Surrogate-model predictions (not calculations).

Within ML-r²SCAN+U, tetragonal TlCu₂VO₅ (P4mm, #99) is found to have a predicted energy band gap of 1.35 eV.